Surrogate-model predictions

ML-estimated r2SCAN+rVV10 predicts that SrTl (100) with a MoP (0001) overlayer has a work per unit area to separate the interface into two free surfaces of 2.81 J m-2.
ML-estimated r2SCAN+rVV10 predicts that MnAl (001) with a δ-NbN (100) overlayer has a work per unit area to separate the interface into two free surfaces of 2.86 J m-2.
ML-estimated r2SCAN+rVV10 gives MgAl$_{2}$O$_{4}$ (100) with a ZnGa$_{2}$Se$_{4}$ (100) overlayer a work per unit area to separate the interface into two free surfaces of 0.98 J m-2.
ML-estimated r2SCAN+rVV10 predicts that Fe$_{2}$O$_{3}$ (0001) with a SrCaSn (001) overlayer has a work per unit area to separate the interface into two free surfaces of 2.82 J m-2.
ML-estimated r2SCAN+rVV10 gives TaTe$_{2}$ (20$\bar{1}$) with a HfRu (100) overlayer a work per unit area to separate the interface into two free surfaces of 2.29 J m-2.
ML-estimated r2SCAN+rVV10 gives NaHoS$_{2}$ (10$\bar{1}$1) with a MgTe (10$\bar{1}$0) overlayer a work per unit area to separate the interface into two free surfaces of 0.54 J m-2.
ML-estimated r2SCAN+rVV10 predicts that BiInO$_{3}$ (010) with a Ba$_{2}$BiSbO$_{6}$ (10$\bar{1}$4) overlayer has a work per unit area to separate the interface into two free surfaces of 1.54 J m-2.
ML-estimated r2SCAN+rVV10 gives SrY$_{2}$O$_{4}$ (001) with a FeNi$_{3}$ (110) overlayer (remark: this method failed a lab check: work of separation) a work per unit area to separate the interface into two free surfaces of 1.71 J m-2.
ML-estimated r2SCAN+rVV10 predicts that AgInS$_{2}$ (110) with a Co$_{2}$FeAl (110) overlayer (remark: this method failed a lab check: work of separation) has a work per unit area to separate the interface into two free surfaces of 2.04 J m-2.
ML-estimated r2SCAN+rVV10 gives GeAsSe (001) with an YIr$_{2}$ (100) overlayer (remark: this method failed a lab check: work of separation) a work per unit area to separate the interface into two free surfaces of 2.07 J m-2.
ML-estimated r2SCAN+rVV10 gives Ga$_{2}$Te$_{5}$ (100) with a Ti$_{2}$AlC (0001) overlayer (remark: this method failed a lab check: work of separation) a work per unit area to separate the interface into two free surfaces of 2.73 J m-2.
ML-estimated r2SCAN+rVV10 gives Fm-3m Pd(111) on Pm-3n V3Sb(110) a work per unit area to separate the interface into two free surfaces of 5.31 J m-2.
ML-estimated r2SCAN+rVV10 predicts that TiO$_{2}$ (100) [P4$_{2}$/mnm] with a HoTl (111) overlayer (remark: this method failed a lab check: work of separation) has a work per unit area to separate the interface into two free surfaces of 2.23 J m-2.
ML-estimated r2SCAN+rVV10 predicts that Ni$_{3}$Ge (110) with a Pd (110) overlayer has a work per unit area to separate the interface into two free surfaces of 3.98 J m-2.
ML-estimated r2SCAN+rVV10 gives TiO$_{2}$ (110) [P4$_{2}$/mnm] with a FeNi (100) overlayer (remark: this method failed a lab check: work of separation) a work per unit area to separate the interface into two free surfaces of 1.88 J m-2.
ML-estimated r2SCAN+rVV10 gives Im-3m W(110) on I4/mmm WSi2(101) a work per unit area to separate the interface into two free surfaces of 4.57 J m-2.